Machine-learning estimates, not calculations

When Mg replacing an Al atom paired with Sn substituting for Al in α-Al2O3 is calculated with ML-HSE06, the binding energy for Mg_Al(0) + Sn_Al(+1) → Mg_Al–Sn_Al(+1) is 0.15 eV.